Rough figures, taken from calculations and perturbed at random

Formula & Symmetry & System & Method & Remark & Result \\
\hline
SiC & - & O_Si + V_Si complex in charge state 0, 3C, unpaired electrons: 2 & approximate r2SCAN & The search reached its limit of time before it had tried every likely hop, so a lower path is likelier than usual; In r2SCAN the search met a form with two or more host atoms on other elements' sites, 4.7 eV under the path's top; The r2SCAN search in 128 sites also met a path whose top is at only about 6.1 eV; If the spin changes on the way, to 0 unpaired electrons, the barrier in r2SCAN could be as low as 4.90 eV, or lower if opposite spins part; If the spin changes on the way, to 0 unpaired electrons, the barrier in HSE06 could be as low as 5.23 eV, or lower if opposite spins part; In r2SCAN, in the smaller cell, this record's own spin lies at only 5.03 eV at the highest saddle of the path with 0 unpaired electrons & migration barrier (in all three dimensions) 7.09 eV \\
bulk 2H-WSe2 & - & Mo_W-N_Se complex & approximate HSE06 & - & energy released by the reaction Mo_W(0) + N_Se(-1) → Mo_W–N_Se(-1) 0.15 eV \\
monoclinic HfO2 & - & Al atom occupying a Hf site & approximate HSE06 & - & ε(0/-1) − E_V 0.51 eV \\
bulk 2H-WS2 & - & nearest-neighbor pair of a vacancy on the W site and O replacing a S atom & approximate HSE06 & O_S–v_W(-3) may not be converged; v_W(-3) may not be converged & complex binding energy, O_S(0) + v_W(-3) → O_S–v_W(-3) 0.71 eV \\
monoclinic ZrO2 & P21/c & Hf substituting for Zr in the first coordination shell of N on the O sublattice & approximate HSE06 & - & CBM-referenced depth of ε(+2/-1) 3.18 eV \\
2H-MoS2 & P63/mmc & Nb_Mo-V_Mo complex & approximate HSE06 & - & CBM-referenced depth of ε(-1/-2) 0.89 eV \\
SiGe & F-43m & migration of interstitial Be, ordered zinc-blende, charge +2 & approximate r2SCAN & - & migration barrier (in all three dimensions) 0.15 eV \\
hexagonal GeO2 & - & complex of the oxygen vacancy and a vacant oxygen site & approximate HSE06 & at or just beyond a band edge in HSE06 & transition level for -1/-2 relative to the VBM 4.81 eV \\